Task: estimate the ML-DFT-r2SCAN result for Mg(OH)F (No. 62) (remark: without LO-TO splitting).
Answer: ω_max(Γ) 3775 cm⁻¹